Calculated results with some random noise added

[approximate HSE06 hybrid DFT] baddeleyite-type HfO2, Zr-O pair (Zr_Hf–O_i): association energy for (Zr_Hf-O_i)^{0} from Zr_Hf^{0} + O_i^{0} (positive = bound) = 0.44 eV